A fitted model's guesses for known or invented materials:

crystal, symmetry, theory, result
orthorhombic Zr3O7, Pmmn, ML-r2SCAN meta-GGA, optical permittivity ε_opt 4.9
Cu2ZrF8, I222, ML-HSE06 hybrid DFT, optical permittivity ε_opt 2.4
triclinic Bi6Ti3TeO18, P1, ML-r2SCAN meta-GGA, ε∞ (r2SCAN) 5.8
triclinic CrSeO5, P1, ML-r2SCAN meta-GGA, optical permittivity ε_opt 5.4
rhombohedral AsSI, R3m, ML-HSE06+D3, optical permittivity ε_opt 12
Li3Y4AgSe8, R-3m, ML-r²SCAN and r²SCAN+rVV10, optical permittivity ε_opt 6.5
orthorhombic Na2SnTeO6, Pnn2, ML-r2SCAN meta-GGA, optical permittivity ε_opt 3.4
LaSbO4, P21/c, ML-HSE06 hybrid DFT, optical permittivity ε_opt 3.8
tetragonal FeGa2Al, P4_2/m, ML-r2SCAN meta-GGA, ε∞ (r2SCAN) 21
Ba2MgZn2SiP6, P-4, ML-HSE06 hybrid DFT, optical permittivity ε_opt 9
rhombohedral Ba3Y4S9, R3, ML-HSE06 hybrid DFT, optical permittivity ε_opt 5.2
orthorhombic Ra2BiVO6, Cmc2_1, ML-r2SCAN meta-GGA, optical permittivity ε_opt 3.7
orthorhombic ZnAlF5, Immm, ML-HSE06 hybrid DFT, optical permittivity ε_opt 2.0
rhombohedral Sr6LaGa(BO3)6, R-3, ML-r2SCAN meta-GGA, optical permittivity ε_opt 3.1
orthorhombic MgWO3F2, Ama2, ML-HSE06 hybrid DFT, optical permittivity ε_opt 2.8
monoclinic VAg4B3AsO12, C2/c, ML-PBE0, optical permittivity ε_opt 4.6
K3Al(O2)4, I-42m, ML-HSE06 hybrid DFT, optical permittivity ε_opt 2.3
trigonal MgTa2N4, P-3m1, ML-r²SCANh, optical permittivity ε_opt 7.1
rhombohedral BaB2S4, R-3c, ML-r2SCAN meta-GGA, ε∞ (r2SCAN) 4.1
Sr2FeF8, Immm, ML-HSE06 hybrid DFT, optical permittivity ε_opt 2.5
trigonal U2O(BrO4)2, P-3m1, ML-HSE06 hybrid DFT, optical permittivity ε_opt 3.6
cubic BaRa3O4, Pm-3m, ML-HSE06 hybrid DFT, optical permittivity ε_opt 3.8
tetragonal EuClF, P4/nmm, ML-HSE06 hybrid DFT, optical permittivity ε_opt 3.1
AgPF6, P-31c, ML-HSE06 hybrid DFT, optical permittivity ε_opt 2.0